triclinic Ag1 Br1 I3 In1 (P1, #1) was studied in ML-r2SCAN+rVV10, where its electron effective mass m* equals 0.50 m0.